Machine-learning estimates, not calculations

Formula & Symmetry & System & Theory & Remark & Result \\
\hline
diamond cubic Si & - & Ga_Si–P_Si complex & ML-predicted HSE06 & - & binding energy (positive if they attract) (Fermi level at the conduction band's bottom) 0.78 eV \\
monoclinic HfO₂ & - & P_O–Sc_Hf complex & estimated HSE06 & - & binding energy (positive if they attract) (P_O(+7) + Sc_Hf(-1) → P_O–Sc_Hf(+6)) 2.18 eV \\
GaP & F-43m & Sn migration by the interstitial mechanism, zinc-blende, charge 0 & ML-HSE06 & - & migration barrier 0.91 eV \\
zincblende ZnTe & - & magnesium hopping between interstitial positions, q=+2 & estimated HSE06 & - & migration barrier 0.66 eV \\
monoclinic ZrO₂ & - & Fᵢ–Nᵢ complex & ML-HSE06 & - & binding energy (positive if they attract) (Fermi level at mid-gap) 0.83 eV \\
bixbyite In₂O₃ & Ia3̄ & Cu_In–S_O complex & ML-HSE06 & shallow levels aren't counted & transition level above valence band (0/-2) 2.41 eV \\
hexagonal La₂O₃ & - & B_La–Mg_La complex & surrogate HSE06 & shallow levels aren't counted & transition level above valence band (+1/-1) 1 eV \\
3C-SiC & F4̄3m & B_Si–Cuᵢ complex & ML-estimated HSE06 & - & binding energy (positive if they attract) (B_Si(-1) + Cu_i(+1) → B_Si–Cu_i(0)) 1.52 eV \\
rhombohedral LaAlO₃ & - & Hf_Al–Li_Al complex & surrogate HSE06 & shallow levels aren't counted & transition level above valence band (+1/-1) 0.77 eV \\
rutile GeO₂ & - & palladium hopping between interstitial positions, q=+2 & estimated HSE06 & - & migration barrier 1.07 eV \\
indium gallium zinc oxide (InGaZnO₄) & P2/m & Ag_In–Re_In complex, ordered mixed crystal & ML-estimated HSE06 & - & binding energy (positive if they attract) (Fermi level at mid-gap) 2.22 eV \\
Ge & Fd-3m & P migration by the vacancy mechanism, diamond-cubic, on Ge's site, paired with a vacancy of Ge, charge -1 & ML-r2SCAN & - & migration barrier 1.55 eV \\
fluorite CaF₂ & - & O_F–Si_F complex & surrogate HSE06 & shallow levels aren't counted & transition level above valence band (0/-1) 5.84 eV \\
alpha-Al₂O₃ & R3̄c & Mn_Al–V_Al complex & estimated HSE06 & - & binding energy (positive if they attract) (Mn_Al(+1) + v_Al(-2) → Mn_Al–v_Al(-1)) 2.08 eV \\
low quartz (SiO₂) & - & Al_Si–Zn_Si complex & ML-estimated HSE06 & shallow levels aren't counted & transition level above valence band (0/-1) 1.7 eV \\
ordered Hf₀.₅Zr₀.₅O₂ & Pc & Mg_Hf–S_O complex, ordered mixed crystal & ML-HSE06 & - & binding energy (positive if they attract) (Mg_Hf(-2) + S_O(0) → Mg_Hf–S_O(-2)) 0.57 eV \\
α-GaN & - & Fe_Ga–P_Ga complex & ML-estimated HSE06 & - & binding energy (positive if they attract) (Fe_Ga(0) + P_Ga(+2) → Fe_Ga–P_Ga(+2)) 0.06 eV \\
h-BN & - & Si_B–Sn_B complex & surrogate HSE06 & shallow levels aren't counted & transition level above valence band (0/-1) 4.31 eV \\
wurtzite ZnO & P63mc & K on Zn's site next to a vacancy of O & ML-estimated HSE06 & shallow levels aren't counted & transition level above valence band (+1/-1) 2.28 eV \\
beta-Si₃N₄ & - & Hf_Si–P_N complex & surrogate HSE06 & shallow levels aren't counted & transition level above valence band (0/-1) 4.27 eV \\
rhombohedral YOF & - & platinum hopping between interstitial positions, q=0 & ML-predicted r2SCAN & - & migration barrier 1.34 eV \\
TiO2 & I41/amd & Br migration by the interstitial mechanism, anatase, charge +3 & ML-predicted r2SCAN & - & migration barrier 1.34 eV \\
LiTaO3 & R3c & Si migration by the interstitial mechanism, rhombohedral, charge +4 & ML-predicted HSE06 & - & migration barrier 2.53 eV \\
zincblende ZnS & F4̄3m & Fe_Zn–Mg_Zn complex & ML-estimated HSE06 & shallow levels aren't counted & transition level below conduction band (0/-1) 0.03 eV \\
β-Ga₂O₃ & C2/m & As_O–Ti_Ga complex & ML-predicted HSE06 & - & binding energy (positive if they attract) (Fermi level at the conduction band's bottom) -0.02 eV \\
cubic BAs & F-43m & Zn on B's site next to interstitial vanadium (V, which isn't a vacancy) & ML-predicted HSE06 & - & binding energy (positive if they attract) (Zn_B(-1) + vanadium_i(+1) → Zn_B–vanadium_i(0)) 0.92 eV \\
bixbyite Sc₂O₃ & - & arsenic hopping between interstitial positions, q=-1 & ML-predicted r2SCAN & - & migration barrier 1.21 eV \\
tetragonal SrTiO₃ & I4/mcm & Zn_Ti–Feᵢ complex & surrogate HSE06 & - & binding energy (positive if they attract) (Zn_Ti(-2) + Fe_i(+3) → Zn_Ti–Fe_i(+1)) 0.79 eV \\
zinc-blende ZnSe & F-43m & Ti on Zn's site next to interstitial Li & ML-predicted HSE06 & - & binding energy (positive if they attract) (Fermi level at the conduction band's bottom) 0.16 eV \\
cuprite Cu₂O & - & tungsten hopping between interstitial positions, q=0 & ML-estimated HSE06 & - & migration barrier 1.11 eV \\
2H-AlN & - & Cl_N–Li_Al complex & estimated HSE06 & - & binding energy (positive if they attract) (Fermi level at mid-gap) 3.23 eV \\
B1 MgO & - & Sb_Mg–Ti_Mg complex & ML-predicted HSE06 & - & binding energy (positive if they attract) (Sb_Mg(+2) + Ti_Mg(+2) → Sb_Mg–Ti_Mg(+4)) -1.34 eV \\